Mg28GaAs24Te8 (0001) (space group P-3m1) by ML-r2SCAN+rVV10 => work function 5.58 eV
MgBiO3 (space group Pm-3m), (100) surface by ML-r2SCAN+rVV10 => work function 5.39 eV
K6OBr3 (10-14) (space group R-3c) by ML-DFT-r2SCAN => work function 2.02 eV
Mg2ZrNi9 (0001) (space group R-3m) by ML-DFT-r2SCAN => work function 3.90 eV
Ti3P-type Ta3Si (120) by ML-DFT-r2SCAN => work function 4.03 eV
Sc3Bi4O (01-15) (space group R-3m) by ML-DFT-r2SCAN => work function 4.00 eV
ScMnRu2N2 (011) (space group Fmm2) by ML-DFT-r2SCAN => work function 3.99 eV
CaLa2VTe4 (201) (space group P4/mmm) by ML-r2SCAN+rVV10 => work function 3.09 eV